Estimates, from a fitted model

Each compound, then its ML-estimated elastic modulus [gigapascals]
Dy0.98Gd0.02, 61
MgCMo [Cmcm], 196
Ti3InSb2, 142
AuAlTe, 45.3
cubic Ti0.44Nb0.0144Ta0.4656V0.08C [No. 225], 512
Ni4Sb10.01Sn1.99, 105
Sr3Eu4Gd6Ga6O27, 164
Mg7C3, 165
La5YNi5, 40.1
Tb2Te3 [R-3c], 63
Nb3.6Ge0.4, 176
hexagonal Mg0.98Fe0.02B2 [No. 191], 276
PPbCO4, 51
Mg2Rh, 100
rhombohedral B6Ni12Gd [No. 166], 252
Ti4HfB4N, 420
Gd2Cu7, 89
YAu2C2, 112
TlRh3, 159
Ti6GaSiC4, 314
Cr2SbSe, 92
NiWS, 167
C4HfPTi4, 385
AlCu0.4Au1.6, 115
La2SeO6, 119
Ti2Os, 209
NbCr2SbO8, 275
AgMnGaSe3, 45.6
BiNaO6H3, 46.4
Tm0.97Y0.03Tl3, 46.8
Hf0.19Zr0.81B2, 517
Fe3.4Ge0.6N0.86, 193